Crystal  Space group  System  Theory  Remark  Result
1L-WSi₂N₄ contacted by Mg (0001)  -  -  ML-r2SCAN+rVV10  -  unrelaxed work of separation W_sep 0.2 J/m²
interface between TiCu and AlAs (001)  -  -  ML-r²SCAN  -  interfacial energy σ 0.2 J/m²
V2B3 on AlGaN2(0001)  -  -  ML-r2SCAN with HSE06 band edges  this method failed a lab check  n-type Schottky barrier height 2.0 eV
Re3Zr on amorphous Al2O3 with 2 O/nm² between them  -  -  ML-r²SCAN  a learned potential made the glass  unrelaxed work of separation 2.9 J/m²
Ca4Al2In2Cu8Bi5P5  Pm  -  ML-r²SCAN  -  E_form -0.5 eV atom⁻¹
amorphous titanium zirconium oxynitride (Ti₀.₆Zr₀.₄O₁.₇₆₉N₀.₁₅₄)  -  -  ML-r2SCAN with HSE06's shift  a learned potential made the glass; this method failed a lab check  predicted Tauc bandgap Eg 3.7 eV
Co₆Pt₂Mn  C2/m  -  ML-r²SCAN  -  E_form -0.1 eV atom⁻¹
orthorhombic MoO₃ (100)/orthorhombic Si₂CN₄ (100) stack  -  -  ML-r2SCAN+rVV10 with HSE06 band edges  -  ΔEv (MoO₃ relative to Si₂CN₄) -1.7 eV
ZnO₂H₂  P-3m1  neutral V_H center, H-rich  ML-r2SCAN+rVV10  -  formation enthalpy 2.3 eV
RuAgLiBr₆  P2/m  -  ML-r2SCAN+rVV10  -  predicted electronic band gap 0.2 eV
interface between CrP₂ and GaAs (100)  -  -  ML-r2SCAN with HSE06 band edges  this method failed a lab check  n-type Schottky barrier height 0.7 eV
1L-PtTe₂ contacted by Cu₃Au (111)  -  -  ML-r2SCAN+rVV10  -  unrelaxed work of separation W_sep 1.2 J/m²
Ni₃InTaSc  Cm  -  ML-r2SCAN+D4, from the Fermi surface  -  average plasma frequency ωp 2.8 eV
TiO₂ (112) (I4₁/amd)/tetragonal BaO₂ (001) junction  -  -  ML-r2SCAN+rVV10  this method failed a lab check  interface separation energy 0.5 J/m²
cubic RuSi (110)/rhombohedral Al₂O₃ (11-23) stack  -  -  ML-r2SCAN+rVV10 with HSE06 band edges  -  ΔEv (RuSi relative to Al₂O₃) 3.9 eV
AlOCl  Pca2₁  F_O center, in the growth that favours it most  ML-r2SCAN with HSE06 band edges  further charges may be stable  formation energy for EF in the middle of the band gap 0.3 eV